a (101)-oriented IrCuSiS4 surface (space group Imma) (from the bulk band edges) was studied in ML-hybrid DFT (HSE06), where its IP equals 5.81 eV.

Within ML-hybrid DFT (HSE06), a (103)-oriented TlMn2CsSb2 surface (space group P4mm) (from the bulk band edges) is found to have an IP of 3.80 eV.

Within ML-DFT (r2SCAN), a (11-20)-oriented InNiLa3S7 surface (space group P6_3) (from the bulk band edges) is found to have an IP of 4.33 eV.

Within ML-hybrid DFT (HSE06), a (001)-oriented Cr2GdO4F surface (space group P4/mmm) (from the bulk band edges) is found to have an IP of 6.16 eV.

a (100)-oriented Ge2SeS surface (space group Pmc2_1) (from the bulk band edges) was studied in ML-r2SCAN+rVV10, where its IP equals 5.07 eV.

Within ML-DFT (r2SCAN), a (100)-oriented Y12TiPoPt9O40 surface (space group P-1) (from the bulk band edges) is found to have an IP of 4.39 eV.

The (100) surface of C4H10N2S (space group P21/c) (from the bulk band edges) was studied in ML-hybrid DFT (HSE06), where its IP equals 5.50 eV.

a (110)-oriented TiCaO3 surface (space group Pm-3m) (from the bulk band edges) was studied in ML-hybrid DFT (HSE06), where its IP equals 7.25 eV.

The (100) surface of CaSrZnAs2 (space group Cmc21) (from the bulk band edges) was studied in ML-hybrid DFT (HSE06), where its IP equals 3.96 eV.

Within ML-hybrid DFT (HSE06), a (21-30)-oriented TaLi8O6 surface (space group P6_3mc) (from the bulk band edges) is found to have an IP of 2.76 eV.

a (601)-oriented TaAg2SbO6 surface (space group C2/m) (from the bulk band edges) was studied in ML-hybrid DFT (HSE06), where its IP equals 7.26 eV.

Within ML-DFT (r2SCAN), the (211) surface of Rb2O (space group Fm-3m) (from the bulk band edges) is found to have an IP of 1.89 eV.

a (001)-oriented SiAsO4F surface (space group C2/m) (from the bulk band edges) was studied in ML-hybrid DFT (HSE06), where its IP equals 11.42 eV.

Within ML-r2SCAN+rVV10, a (201)-oriented InAsTe3 surface (space group C2/m) (from the bulk band edges) is found to have an IP of 5.19 eV.

Within ML-DFT (r2SCAN), a (100)-oriented Zn2V3TbO11 surface (space group C2) (from the bulk band edges) (remark: 4f levels left out) is found to have an IP of 8.03 eV.

The (106) surface of RuSb2O6F2 (space group P42mc) (from the bulk band edges) was studied in ML-hybrid DFT (HSE06), where its IP equals 8.12 eV.